Approximate values from a learned model for real and hypothetical materials (not calculations):

formula	symmetry	case	method	remark	result
lithium strontium tantalum nitride Li<sub>3</sub>Sr<sub>2</sub>TaN<sub>4</sub>	No. 58	point defect N<sub>i</sub>	an ML model of the study of a defect (r2SCAN, against HSE06's band edges)	further charges may be stable	defect formation enthalpy at mid-gap E<sub>F</sub> under the growth conditions most favourable to the defect 2.2 eV
sodium monosulfide	No. 225	point defect P<sub>S</sub>, under the most favorable growth conditions for the defect	ML-r2SCAN with HSE06 band edges	further charges may be stable	defect formation energy at mid-gap 1.1 eV
magnesium cadmium telluride MgCd<sub>3</sub>Te<sub>4</sub>	No. 38	point defect Cu<sub>Cd</sub>	an ML model of the study of a defect (r2SCAN+rVV10, against HSE06's band edges, with one trapped carrier's self-interaction removed)	further charges may be stable	defect formation enthalpy at mid-gap E<sub>F</sub> under the growth conditions most favourable to the defect 0.4 eV
boron thiophosphate	No. 23	point defect Be<sub>B</sub>, under the most favorable growth conditions for the defect	ML-r2SCAN+rVV10 with HSE06 band edges	further charges may be stable	defect formation energy at mid-gap 0.3 eV
HgAg<sub>2</sub>GeOS<sub>3</sub>	No. 8	point defect H<sub>i</sub>	an ML model of the study of a defect (r2SCAN+rVV10, against HSE06's band edges)	further charges may be stable	defect formation enthalpy at mid-gap E<sub>F</sub> under the growth conditions most favourable to the defect 0.5 eV
BaMo<sub>4</sub>O<sub>16</sub>P<sub>2</sub>	No. 121	point defect Y<sub>Ba</sub>, under the most favorable growth conditions for the defect	ML-r2SCAN with HSE06 band edges	further charges may be stable	defect formation energy at mid-gap 3.4 eV
ScVCo2Sb2	Pmn21	Co vacancy, in the growth that favours it most	ML-r2SCAN+rVV10 with HSE06 band edges	further charges may be stable	defect formation energy at mid-gap 0.9 eV
Ba3Mg2Cu2P4	P-3m1	Ba vacancy, in the growth that favours it most	ML-r2SCAN with HSE06 band edges	further charges may be stable	defect formation energy at mid-gap 1.0 eV
trisilicon tetranitride	No. 176	point defect S<sub>N</sub>, under the most favorable growth conditions for the defect	ML-r2SCAN with HSE06 band edges	further charges may be stable	defect formation energy at mid-gap 3.4 eV
SrYAgS3	Cmcm	Ga on Sr's site, in the growth that favours it most	ML-r2SCAN+rVV10 with HSE06 band edges	further charges may be stable	defect formation energy at mid-gap 1.7 eV
lithium tantalum niobium oxide Li<sub>4</sub>Ta<sub>3</sub>NbO<sub>12</sub>	No. 146	point defect Zr<sub>Nb</sub>	an ML model of the study of a defect (r2SCAN, against HSE06's band edges, with one trapped carrier's self-interaction removed)	further charges may be stable	defect formation enthalpy at mid-gap E<sub>F</sub> under the growth conditions most favourable to the defect -0.2 eV
pyrochlore thulium dititanate	-	point defect Cd<sub>Tm</sub>, under the most favorable growth conditions for the defect	ML-r2SCAN with HSE06 band edges	further charges may be stable	defect formation energy at mid-gap 0.2 eV
Na6Al4Cd2Te11	P1	Al on Na's site, in the growth that favours it most	ML-r2SCAN+rVV10 with HSE06 band edges	further charges may be stable	defect formation energy at mid-gap 1.4 eV
Sr4Lu2CuTeO11	Pnma	La on Sr's site, in the growth that favours it most	ML-r2SCAN with HSE06 band edges	further charges may be stable	defect formation energy at mid-gap 0.1 eV
yttrium indium oxide Y<sub>3</sub>InO<sub>6</sub>	No. 148	point defect La<sub>In</sub>, under the most favorable growth conditions for the defect	ML-r2SCAN with HSE06 band edges	further charges may be stable	defect formation energy at mid-gap 0.7 eV
SrMoO4	Cmcm	Y on Sr's site, in the growth that favours it most	ML-r2SCAN with HSE06 band edges	further charges may be stable	defect formation energy at mid-gap -0.4 eV
gallium mononitride	No. 186	point defect Rh<sub>i</sub>	an ML model of the study of a defect (r2SCAN, against HSE06's band edges)	further charges may be stable	defect formation enthalpy at mid-gap E<sub>F</sub> under the growth conditions most favourable to the defect 7.3 eV
magnesium arsenide MgAs<sub>4</sub>	No. 92	point defect Sc<sub>As</sub>, under the most favorable growth conditions for the defect	ML-r2SCAN with HSE06 band edges	further charges may be stable	defect formation energy at mid-gap 2.4 eV
calcium dicarbide	No. 3	point defect Vac<sub>Ca</sub>, under the most favorable growth conditions for the defect	ML-r2SCAN with HSE06 band edges	further charges may be stable	defect formation energy at mid-gap 3.3 eV
Al<sub>2</sub>Ga<sub>2</sub>As<sub>2</sub>O<sub>9</sub>	No. 55	point defect Si<sub>Ga</sub>, under the most favorable growth conditions for the defect	ML-r2SCAN with HSE06 band edges	further charges may be stable	defect formation energy at mid-gap 0.7 eV
magnesium tantalum nitride Mg<sub>2</sub>TaN<sub>3</sub>	No. 12	point defect Cu<sub>Mg</sub>, under the most favorable growth conditions for the defect	ML-r2SCAN with HSE06 band edges	further charges may be stable	defect formation energy at mid-gap 2.0 eV
magnesium mercury sulfide Mg<sub>3</sub>HgS<sub>4</sub>	No. 31	point defect Mg<sub>i</sub>, under the most favorable growth conditions for the defect	ML-r2SCAN with HSE06 band edges	further charges may be stable	defect formation energy at mid-gap 1.8 eV
trigermanium tetranitride	No. 159	point defect Fe<sub>Ge</sub>	an ML model of the study of a defect (r2SCAN, against HSE06's band edges)	further charges may be stable	defect formation enthalpy at mid-gap E<sub>F</sub> under the growth conditions most favourable to the defect 2.0 eV
bismuth orthoarsenate	No. 14	point defect Vac<sub>O</sub>, under the most favorable growth conditions for the defect	ML-r2SCAN with HSE06 band edges	further charges may be stable	defect formation energy at mid-gap 0.6 eV